ML estimates for possibly hypothetical materials (not first-principles results).

cubic YZn(100)/ScMo(111) (Fd-3m) [bcc (111)] junction, fit 2 | ML-r2SCAN+rVV10 (remark: this method failed a lab check) | work per unit area to separate the interface into two free surfaces 3.13 J m⁻²
orthorhombic CrB(010)/cubic BaSnO3(110) junction | ML-r2SCAN+rVV10 (remark: this method failed a lab check) | work per unit area to separate the interface into two free surfaces 2.64 J m⁻²
t-ZrO2(100)/rhombohedral InF3(0001) junction | ML-r2SCAN+rVV10 (remark: this method failed a lab check) | work per unit area to separate the interface into two free surfaces 1.46 J m⁻²
rhombohedral CrBr3(0001)/orthorhombic Zr3AlN(001) junction | ML-r2SCAN+rVV10 (remark: this method failed a lab check) | work per unit area to separate the interface into two free surfaces 1.49 J m⁻²